Estimated by a model fitted to DFT

Crystal & Functional & Remark & Result \\
\hline
P63/mcm Ti5Si3(10-10) on Cmcm FeAl6(100) & ML-estimated r2SCAN+rVV10 & - & separation work 3.3 J/m² \\
delafossite PtCoO$_2$ (0001) on a fcc Pb (111) substrate & ML-estimated r2SCAN+rVV10 & - & separation work 3.8 J/m² \\
hexagonal Nb$_5$N$_6$ (10$\bar{1}$2) on a cubic Ir (100) substrate & ML-estimated r2SCAN+rVV10 & - & separation work 3.5 J/m² \\
cubic RhSi (100) on a cubic Ca$_3$SnO (100) substrate & ML-estimated r2SCAN+rVV10 & this method failed a lab check: work of separation & separation work 1.5 J/m² \\
Au (001)/WSi$_2$ (001) stack & ML-estimated r2SCAN+rVV10 & this method has passed no lab check, and failed one on pairs that react & ideal work of separation (W$_{sep}$) 2.9 J/m² \\
hexagonal Zr (0001) on a cubic TbHg (100) substrate & ML-estimated r2SCAN+rVV10 & - & separation work 2.9 J/m² \\
tetragonal WSi$_2$ (101) on a trigonal CuScS$_2$ (11$\bar{2}$0) substrate & ML-estimated r2SCAN+rVV10 & this method failed a lab check: work of separation & separation work 1.4 J/m² \\
Sr (111)/V-terminated V$_2$AlC (0001) stack & ML-estimated r2SCAN+rVV10 & this method has passed no lab check, and failed one on pairs that react & ideal work of separation (W$_{sep}$) 1.9 J/m² \\
tetragonal Mo$_5$Si$_3$ (100) on a NaTl-type LiGa (100) substrate & ML-estimated r2SCAN+rVV10 & - & separation work 2.9 J/m² \\
cubic Ge (110) on a cubic TiCoSb (100) substrate & ML-estimated r2SCAN+rVV10 & - & separation work 2.1 J/m² \\
hexagonal Nb$_3$Se$_4$ (10$\bar{1}$0) on a monoclinic LaNbO$_4$ (110) substrate & ML-estimated r2SCAN+rVV10 & this method failed a lab check: work of separation & separation work 1.2 J/m² \\
cubic SrHg (110) on a cubic HfC (100) substrate & ML-estimated r2SCAN+rVV10 & - & separation work 1.5 J/m² \\
L12 CuAu$_3$ (110) on a cubic Cu$_3$NbS$_4$ (110) substrate & ML-estimated r2SCAN+rVV10 & this method failed a lab check: work of separation & separation work 1.3 J/m² \\
fcc Pd (100) on a cubic Cs$_2$SnCl$_6$ (100) substrate & ML-estimated r2SCAN+rVV10 & this method failed a lab check: work of separation & separation work 0.4 J/m² \\
Pt (111)/WSi$_2$ (101) stack & ML-estimated r2SCAN+rVV10 & this method has passed no lab check, and failed one on pairs that react & ideal work of separation (W$_{sep}$) 4.5 J/m² \\
ferroelectric orthorhombic HfO$_2$ (100) on an orthorhombic antiperovskite Sr$_3$SiO (010) substrate & ML-estimated r2SCAN+rVV10 & - & separation work 1.8 J/m² \\
fcc Cu (100) on an orthorhombic CrB (010) substrate & ML-estimated r2SCAN+rVV10 & - & separation work 3.5 J/m² \\
anti-ThCr2Si2-type Gd$_2$BiO$_2$ (101) on a cubic AlAs (110) substrate & ML-estimated r2SCAN+rVV10 & this method failed a lab check: work of separation & separation work 0.9 J/m² \\
hexagonal Hf (10$\bar{1}$1) on a hexagonal Sc$_2$O$_2$S (0001) substrate & ML-estimated r2SCAN+rVV10 & this method failed a lab check: work of separation & separation work 2.1 J/m² \\
monoclinic TaSe$_3$ (10$\bar{2}$) on an α-Pt$_2$Si (101) substrate & ML-estimated r2SCAN+rVV10 & - & separation work 1 J/m² \\
cubic TmMg (100) on a hexagonal WC (10$\bar{1}$0) substrate & ML-estimated r2SCAN+rVV10 & - & separation work 4.1 J/m² \\
Pm-3m MgAg(111) on Pn-3m SiC2N4(111) & ML-estimated r2SCAN+rVV10 & this method failed a lab check: work of separation & separation work 1.3 J/m² \\
CsCl-type PrCd (110) on a cubic NaCl (110) substrate & ML-estimated r2SCAN+rVV10 & this method failed a lab check: work of separation & separation work 0.8 J/m² \\
I41md TaAs(001) on Pbcn W2C(010) & ML-estimated r2SCAN+rVV10 & - & separation work 4.7 J/m² \\
tetragonal PaAs$_2$ (001) on a tetragonal W$_2$B (001) substrate & ML-estimated r2SCAN+rVV10 & - & separation work 4.1 J/m² \\
cubic ZrB$_{12}$ (111) on a cubic TmMg (100) substrate & ML-estimated r2SCAN+rVV10 & - & separation work 4.4 J/m² \\
B2 TbMg (110) on a rutile IrO$_2$ (101) substrate & ML-estimated r2SCAN+rVV10 & - & separation work 5.3 J/m² \\
rhombohedral As (0001) on a hexagonal ZnO (0001)A substrate & ML-estimated r2SCAN+rVV10 & this method failed a lab check: work of separation & separation work 0.7 J/m² \\
monoclinic Pt$_3$Si (110) on a hexagonal Mo$_2$GaC (0001) substrate & ML-estimated r2SCAN+rVV10 & - & separation work 4.9 J/m² \\
Rh (001)/TiSi (210) stack & ML-estimated r2SCAN+rVV10 & this method has passed no lab check, and failed one on pairs that react & ideal work of separation (W$_{sep}$) 5 J/m² \\
tetragonal TiAl (110) on a hexagonal LiO (0001) substrate & ML-estimated r2SCAN+rVV10 & this method failed a lab check: work of separation & separation work 2.8 J/m² \\
Pm-3m TiIr3(111) on P-3m1 Mg3Sb2(0001) & ML-estimated r2SCAN+rVV10 & this method failed a lab check: work of separation & separation work 2.2 J/m² \\